| Compound | Method | Unrelaxed work of separation [J/m²] |
|---|---|---|
| Tl(0001)/1L Bi₂Se₃ | ML-r2SCAN+rVV10 | 0.52 |
| Ta(100)/1L MoSi₂N₄ | ML-r2SCAN+rVV10 | 0.86 |
| V(110)/1L GaSe | ML-r2SCAN+rVV10 | 3.68 |
| monolayer BiOBr on NbC(100) | ML-r2SCAN+rVV10 | 0.45 |
| monolayer WSi2N4 on Ag(100) | ML-r2SCAN+rVV10 | 0.43 |
| Ni(100)/1L ZrS₂ | ML-r2SCAN+rVV10 | 2.08 |
| Ir(110)/1L MoSi₂N₄ | ML-r2SCAN+rVV10 | 0.77 |
| Os(101̄0)/1L ZrNCl | ML-r2SCAN+rVV10 | 0.46 |
| AuIn₂(111)/1L WS₂ | ML-r2SCAN+rVV10 | 0.40 |
| VSe₂/1L WSe₂ | ML-r2SCAN+rVV10 | 0.31 |
| Al(110)/1L PtS₂ | ML-r2SCAN+rVV10 | 1.01 |
| monolayer MoSi2N4 on Pt3Sn(111) | ML-r2SCAN+rVV10 | 0.47 |
| monolayer MoSe2 on Ag(100) | ML-r2SCAN+rVV10 | 0.75 |
| monolayer WSSe (S side down) on Rh(111) | ML-r2SCAN+rVV10 | 1.43 |
| Tl(101̄0)/1L GaTe | ML-r2SCAN+rVV10 | 0.34 |
| Sb(0001)/1L PtSe₂ | ML-r2SCAN+rVV10 | 0.27 |
| Re(101̄0)/1L HfS₂ | ML-r2SCAN+rVV10 | 2.18 |
| 1T-TaS₂/1L GeS | ML-r2SCAN+rVV10 | 0.33 |
| Cu₃Au(111)/1L Sb₂Te₃ | ML-r2SCAN+rVV10 | 1.01 |
| monolayer WSi2N4 on TiSe2 | ML-r2SCAN+rVV10 | 0.29 |
| Pd(111)/1L arsenene | ML-r2SCAN+rVV10 | 2.00 |
| Os(101̄0)/1L InSe | ML-r2SCAN+rVV10 | 3.60 |
| Nb(110)/1L PtTe₂ | ML-r2SCAN+rVV10 | 2.02 |
| monolayer MoTe2 on Sn(101) | ML-r2SCAN+rVV10 | 0.40 |
| monolayer BiOBr on Cu(111) | ML-r2SCAN+rVV10 | 0.43 |
| monolayer WSSe (Se side down) on Tl(10-10) | ML-r2SCAN+rVV10 | 0.37 |
| monolayer PdS2 on Tl(10-10) | ML-r2SCAN+rVV10 | 0.47 |
| TiC(100)/1L HfS₂ | ML-r2SCAN+rVV10 | 0.53 |
| In(001)/1L MoTe₂ | ML-r2SCAN+rVV10 | 0.41 |
| TaS₂/1L WSi₂N₄ | ML-r2SCAN+rVV10 | 0.33 |
| monolayer PbI2 on Bi(0001) | ML-r2SCAN+rVV10 | 0.21 |
| Nb(110)/1L ZrNCl | ML-r2SCAN+rVV10 | 0.78 |